- Ca3Co6AgB8Ir4 in Fmmm, no. 69: ML-DFT-r2SCAN R(633 nm) 52.5 %
- Sr2Pd4GeSb3 in P-4m2, no. 115: ML-DFT-r2SCAN R(633 nm) 65.2 %
- Y4Zn2IrPt in Amm2: ML-DFT-r2SCAN R(633 nm) 57.9 %
- Ti3Au2Al in P4/mmm, no. 123: ML-DFT-r2SCAN R(633 nm) 52.0 %
- La3N2S in P63/mmc, no. 194: ML-DFT-r2SCAN R(633 nm) 13.0 %
- CaYCuAl7 in P4mm: ML-DFT-r2SCAN R(633 nm) 62.1 %
- La3Cu11 in Immm, no. 71: ML-DFT-r2SCAN R(633 nm) 60.5 %
- Sr2MnIr4Ga3 in P-4m2: ML-DFT-r2SCAN R(633 nm) 55.0 %
- LaScPd2Ge2 in P-3m1, no. 164: ML-DFT-r2SCAN R(633 nm) 41.5 %
- Mo2Ni9Pd in P4/mmm, no. 123: ML-DFT-r2SCAN R(633 nm) 68.9 %
- SrMg2Zn in P4/nmm, no. 129: ML-DFT-r2SCAN R(633 nm) 76.5 %
- Ti2Au6Al in P42/mnm, no. 136: ML-DFT-r2SCAN R(633 nm) 50.3 %